Rough figures, taken from calculations and perturbed at random

- ZrO2, diffusing Mn interstitials with charge +3, monoclinic, unpaired electrons: 4: approximate HSE06 migration barrier (along [1 0 1]) 2.45 eV
- InGaZnO4 in P2/m, As migration by the interstitial mechanism, ordered crystalline, charge +3: approximate r2SCAN migration barrier (along [0 1 0]) 1.47 eV
- alpha-quartz SiO2 in P3221, N substituting for O as a nearest neighbour of Mg substituting for Si: approximate HSE06 (remark: Mg_Si–N_O can rearrange into a lower defect; the host may rearrange around Mg_Si(0)) complex binding energy, Mg_Si(0) + N_O(0) → Mg_Si–N_O(0) 2.88 eV
- rock-salt MgO, B occupying one Mg site and an extra H atom between lattice sites side by side: approximate HSE06 binding energy for all-neutral constituents 5.95 eV
- HfSiO4 in I41/amd, migration of interstitial C, zircon-type, charge +4: approximate r2SCAN migration enthalpy (along [0 0 1]) 2.22 eV
- hexagonal La2O3, complex of N replacing an O atom and a vacancy on the O site: approximate HSE06 (remark: the host may rearrange around N_O–v_O(+8); N_O–v_O(+8) may not be converged; N_O–v_O(+7) has rearranged away from the named sites; N_O–v_O(+7) may not be converged; a level of N_O–v_O may be missing) +8/+7 ionization level above the VBM 0.23 eV
- tetragonal rutile SnO2, Zn on Sn's site next to Zn on Sn's site: approximate HSE06 (remark: the host may rearrange around Zn_Sn–Zn_Sn(0); the host may rearrange around Zn_Sn–Zn_Sn(-1)) transition level for 0/-1 relative to the VBM 1.42 eV
- cuprite Cu2O, vacancy of Cu next to a vacancy of Cu: approximate HSE06 (remark: the host may rearrange around v_Cu–v_Cu(-1)) ε(0/-1) referenced to the valence band edge -0.11 eV
- θ-Al2O3, F atom occupying an O site next to F on the O site: approximate HSE06 association energy for F_O(-1) + F_O(+1) → F_O–F_O(0) 1.37 eV
- wurtzite GaN, B substituting for Ga in the first coordination shell of Zn occupying one Ga site: approximate HSE06 defect-pair binding energy for B_Ga(0) + Zn_Ga(0) → B_Ga–Zn_Ga(0) 0.23 eV
- SiGe, ordered as zinc blende (the real alloy is random), nearest-neighbour configuration of Sn on the Ge sublattice and substitutional Sn on the Ge site: approximate HSE06 (remark: Sn_Ge–Sn_Ge(0) can rearrange into a lower defect; Sn_Ge(0) can rearrange into a lower defect) binding energy (positive if they attract) (Sn_Ge(0) + Sn_Ge(0) → Sn_Ge–Sn_Ge(0)) -0.08 eV
- β-Ga2O3 in C2/m, single S atom replacing O and Ti occupying one Ga site on neighbouring sites: approximate HSE06 (remark: S_O–Ti_Ga(+5) may not be converged; S_O(+4) may not be converged; the host may rearrange around S_O(+4)) complex binding energy for total charge +5 -1.26 eV
- diamond cubic Si in Fd-3m, substitutional C on the Si sublattice paired with N at a Si site: approximate HSE06 binding energy of the complex formed via C_Si(0) + N_Si(-1) → C_Si–N_Si(-1) 0.59 eV
- zinc-blende InP, C_P-O_P pair: approximate HSE06 pair binding energy for a Fermi level at the conduction band's bottom -0.05 eV
- m-HfO2, Ca_Hf-S_O pair: approximate HSE06 (remark: the host may rearrange around Ca_Hf–S_O(+6); Ca_Hf–S_O(+6) may not be converged; Ca_Hf–S_O(+4) may not be converged) ε(+6/+4) referenced to the valence band edge 0.24 eV
- hexagonal GeO2, V_Ge-H_i complex: approximate HSE06 (remark: v_Ge–H_i(-3) may not be converged; v_Ge–H_i can rearrange into a lower defect; v_Ge(-4) may not be converged; v_Ge can rearrange into a lower defect; the host may rearrange around H_i(-1)) binding energy (positive if they attract) (Fermi level at the conduction band's bottom) 2.6 eV
- bulk 2H-MoS2, N at a site normally held by S in the first coordination shell of a single O atom replacing S: approximate HSE06 binding energy of the complex formed via N_S(-1) + O_S(0) → N_S–O_S(-1) -0.39 eV
- bulk hexagonal BN, S atom at an interstitial site carrying total charge -2: approximate HSE06 energy barrier for diffusion (excluding formation) (within the (0 0 1) plane) 1.42 eV
- wurtzite ZnO, nearest-neighbour configuration of a single Ga atom replacing Zn and an extra H atom between lattice sites: approximate HSE06 (remark: at or just beyond a band edge in HSE06) location of ε(+2/0) above the valence band edge 2 eV
- 4H-SiC, N_C-Sc_Si pair: approximate HSE06 neutral complex dissociation energy 4.24 eV
- rhombohedral perovskite LaAlO3, first-neighbour pair formed by N on the O sublattice and a single O vacancy: approximate HSE06 complex binding energy, N_O(-1) + v_O(0) → N_O–v_O(-1) 0.33 eV
- 2H-WS2 in P63/mmc, nearest-neighbor pair of Nb on the W site and N at a S site: approximate HSE06 ε(-1/-2) referenced to the valence band edge 0.73 eV
- tetragonal SrTiO3, nearest-neighbor pair of sodium in place of one strontium atom and aluminum at a titanium site: approximate HSE06 (remark: sensitive to the host's soft mode; the perfect host can distort, which the reference lacks; the host may rearrange around Al_Ti–Na_Sr(0)) 0/-2 thermodynamic level below the CBM 2.55 eV
- bixbyite In2O3, Zn on In's site next to interstitial H: approximate HSE06 E(+1/0) − E_VBM 0.42 eV
- sphalerite-type CdTe, nearest-neighbour pair of the Cd monovacancy and the In_Cd substitutional defect: approximate HSE06 transition level above valence band (+1/-1) 0.46 eV
- Y2O3 in Ia-3, Na migration by the interstitial mechanism, bixbyite, charge +1: approximate HSE06 migration barrier (in all three dimensions) 1.13 eV
- rutile TiO2, H at an interstitial site as a nearest neighbour of the Ga-on-Ti substitution: approximate HSE06 (remark: sensitive to the host's soft mode) transition level above valence band (0/-1) 3.43 eV
- zinc-blende GaSb, interstitially diffusing Li in the +1 charge state: approximate r2SCAN migration barrier (in all three dimensions) 0.36 eV
- wurtzite AlN in P63mc, C-on-N substitution adjacent to one C atom in place of a host N atom: approximate HSE06 pair binding energy (C_N(-1) + C_N(0) → C_N–C_N(-1)) 0.53 eV
- zircon, ZrSiO4, Al on Si's site next to La on Zr's site: approximate HSE06 complex binding energy for total charge -1 0.09 eV
- 2H-WSe2, first-neighbour pair formed by the Nb-on-W substitution and a vacant Se site: approximate HSE06 charge-neutral pair binding energy -0.29 eV
- ZnS in F-43m, interstitially diffusing O, q = -2, zinc-blende: approximate r2SCAN diffusion barrier (in all three dimensions) 1.47 eV